Estimates, from a fitted model

# ML-estimated electron affinity [electronvolts]; ML-estimated formation enthalpy [eV/atom]; ML-estimated point of fusion [kelvin]
Sr3Si(SbS4)2 | 3.1 -1.33 1192
Li2CaSnS4 | 3.4 -1.39 1264
Ca2Sb2Zn | 3.1 -0.86 1354
SrRb2SnSe4 | 2.8 -1.34 1177